Machine-learning estimates, not calculations

Compound, Method, Remark, Work of separation W_sep [J m⁻²]
Na(100) deposited on PbS(100), surrogate r2SCAN+rVV10, this method failed a lab check: work of separation, 0.56
FeNi₃(110) deposited on AuZn(100), surrogate r2SCAN+rVV10, -, 3.69